Machine-learning estimates, not calculations

When the +1 state of interstitially diffusing Pd in ZnSe (zinc-blende) is calculated with ML-estimated r2SCAN, the diffusion barrier is 0.2 eV.
When Zr migration by the vacancy mechanism in SiC (F-43m) (3C, on Si's site, paired with a vacancy of Si, charge -2) is calculated with ML-predicted r2SCAN, the kinetic barrier to long-range diffusion is 4.07 eV.
When the +2 state of interstitial S atoms in CaF2 (fluorite-type) is calculated with ML-estimated r2SCAN, the kinetic barrier to long-range diffusion is 1.35 eV.
When Mg_int carrying total charge 0 in silicon is calculated with estimated r2SCAN, the migration energy is 1.33 eV.
When Si migration by the interstitial mechanism in GaAs (F-43m) (zinc-blende, charge -2) is calculated with ML-estimated r2SCAN, the migration barrier is 0.89 eV.
When F in interstitial configuration in the +1 charge state in GaN (wurtzite) is calculated with surrogate HSE06, the long-range migration barrier is 2.34 eV.
When interstitially diffusing Ga with charge +3 in C (diamond-cubic) is calculated with estimated r2SCAN, the hopping barrier for long-range diffusion is 2.3 eV.
When mobile interstitial Si carrying total charge +4 in LiTaO3 (R3c) (rhombohedral) is calculated with estimated r2SCAN, the migration energy is 2.57 eV.
When the Bi interstitial in charge state +3 in wurtzite AlN is calculated with ML-estimated HSE06, the migration enthalpy is 1.73 eV.
When substitutional Cd on the In sublattice diffusing with a In vacancy [-4] in bixbyite In2O3 is calculated with surrogate r2SCAN, the long-range migration barrier is 2.08 eV.
We ran ML-estimated r2SCAN on Pt(i)^+2 in SnO (tetragonal) and found that its migration energy is 1.14 eV.
We ran ML-estimated r2SCAN on Be hopping via vacancies in CdTe (F-43m) (zinc-blende, on Cd's site, paired with a vacancy of Cd, charge -2) and found that its migration barrier is 1.56 eV.